These calculated values have been blurred a little, so none is exact.

We consider the AlP (110) (F-43m)/AgGaS2 (101) (I-42d) heterojunction, for which the approximate r2SCAN+rVV10 with HSE06 band edges conduction-band edge of AlP above that of AgGaS2 is about 0.3 eV.
For the Cs2HgO2 (001) (I4/mmm)/RbAlF4 (001) (P4/mbm) heterojunction, the valence-band edge of Cs2HgO2 above that of RbAlF4 at the approximate r2SCAN+rVV10 with HSE06 band edges level of theory is about 4.7 eV.
The conduction-band edge of Bi2Te2Se above that of SnSe2 for 1L-Bi2Te2Se/1L-SnSe2, according to approximate r2SCAN+rVV10 with HSE06 band edges, is about -0.16 eV.
Using approximate r2SCAN+rVV10 with HSE06 band edges, we find that the conduction-band edge of InOBr above that of InSe for 1L-InOBr/1L-InSe is about 0.09 eV.
Checked the approximate DFT-HSE06 E_bind (neutral pair from neutral constituents, energy cost of separating the pair) for F on N's site next to Fe on Ga's site in wurtzite GaN (P63mc) and got 1.64 eV.
The approximate DFT-HSE06 data give the ΔEm ([0 0 1] direction) for interstitial P diffusion in O2 Si1 (P3_221, α-quartz, 1+ charge state) (remark: The lowest form's or the saddle's largest moves, in the smaller cell and then in HSE06, add up to over 0.8 Å, so HSE06's value is less sure) as 1.10 eV.
